These calculated values have been blurred a little, so none is exact

- HfO2 (Pca21), Mg on Hf's site next to Mg on Hf's site: approximate DFT-HSE06 (remark: the host may rearrange around Mg_Hf–Mg_Hf(0)) (0/-2) transition level above the valence band 1.02 eV